Approximate values: calculated results with some random noise added.

This section concerns substitutional germanium on the aluminum site paired with substitutional hafnium on the aluminum site in alpha-Al2O3 (remark: some electrons of Ge_Al–Hf_Al(-4) may be the host's own; Ge_Al–Hf_Al(-4) may not be converged; the host may rearrange around Ge_Al–Hf_Al(-4); some electrons of Ge_Al(-3) may be the host's own; some electrons of Hf_Al(-2) may be the host's own), whose E_b for n-type limit, E_F = E_c (positive = bound) in approximate hybrid DFT (HSE06) is 1.68 eV.
For reference, the approximate PBE0 E_b for (La_Hf-Y_Hf)[-2] formed from La_Hf[-1] + Y_Hf[-1] (positive = bound) for substitutional lanthanum on the hafnium site paired with substitutional yttrium on the hafnium site in zircon-type HfSiO4 is about -0.28 eV.
The value we adopt for the approximate PBE0 E_b for (La_Al-Mg_Al)[-1] formed from La_Al[0] + Mg_Al[-1] (positive = bound) of La on Al's site next to Mg on Al's site in α-Al2O3 (R-3c) is 0.09 eV.
The approximate hybrid DFT (HSE06) value of the E_b for (Re_W-V_Se)[+1] formed from Re_W[+1] + V_Se[0] (positive = bound) for substitutional rhenium on the tungsten site paired with a selenium monovacancy in 2H-WSe2 (remark: the donor level of Re_W is probably too deep) is 0.22 eV.
Next is N on O's site next to Sc on Zr's site in monoclinic ZrO2 (P21/c), where approximate hybrid DFT (HSE06) puts the E_b for (N_O-Sc_Zr)[-2] formed from N_O[-1] + Sc_Zr[-1] (positive = bound) at about -0.56 eV.
Question: For substitutional boron on the silicon site paired with substitutional phosphorus on the silicon site in hafnon (HfSiO4), what is the E_b for (B_Si-P_Si)[-2] formed from B_Si[-1] + P_Si[-1] (positive = bound) in approximate hybrid DFT (HSE06)? Answer: -0.04 eV.
As for substitutional fluorine on the oxygen site paired with substitutional hafnium on the aluminum site in α-Al2O3, the E_b for (F_O-Hf_Al)[-1] formed from F_O[-1] + Hf_Al[0] (positive = bound) with approximate hybrid DFT (HSE06) comes out at 2.18 eV.
System: substitutional aluminum on the gallium site paired with substitutional calcium on the gallium site in β-Ga2O3 (C2/m); functional: approximate DFT (r2SCAN); E_b for (Al_Ga-Ca_Ga)[+1] formed from Al_Ga[0] + Ca_Ga[+1] (positive = bound): 0.8 eV.
Density functional theory with approximate DFT (r2SCAN) puts the E_b for (Sb_Si-Sb_Si)[+2] formed from Sb_Si[+1] + Sb_Si[+1] (positive = bound) for substitutional antimony on the silicon site paired with substitutional antimony on the silicon site in zinc-blende SiGe (chemically ordered alloy) at about -0.84 eV.
For a system consisting of substitutional boron on the gallium site paired with an arsenic monovacancy in cubic GaAs (remark: the host may rearrange around B_Ga–v_As(-1); B_Ga–v_As can rearrange into a lower defect; v_As can rearrange into a lower defect), the approximate DFT (r2SCAN) E_b for (B_Ga-V_As)[-1] formed from B_Ga[0] + V_As[-1] (positive = bound) is about 0.23 eV.
System: substitutional magnesium on the aluminum site paired with substitutional silicon on the aluminum site in alpha-Al2O3; functional: approximate PBE0; E_b for (Mg_Al-Si_Al)[0] formed from Mg_Al[-1] + Si_Al[+1] (positive = bound): about 0.52 eV.
Based on approximate hybrid DFT (HSE06), the E_b for (Al_Si-Sn_Si)[0] formed from Al_Si[0] + Sn_Si[0] (positive = bound) for substitutional aluminum on the silicon site paired with substitutional tin on the silicon site in alpha-quartz SiO2 is estimated at about -0.05 eV.
For the E_b for (Cl_O-V_O)[+2] formed from Cl_O[+1] + V_O[+1] (positive = bound) for substitutional chlorine on the oxygen site paired with an oxygen monovacancy in monoclinic ZrO2 (P21/c), the approximate PBE0 value is 0.13 eV.
The short answer is that the approximate hybrid DFT (HSE06) E_b for (F_O-N_O)[0] formed from F_O[+1] + N_O[-1] (positive = bound) for substitutional fluorine on the oxygen site paired with substitutional nitrogen on the oxygen site in rutile SnO2 (P42/mnm) is 0.69 eV.
